Estimates, from a fitted model

Recall: the ML-estimated transverse sound speed of K₂Dy₄NiO₈ is 3.08 km/s.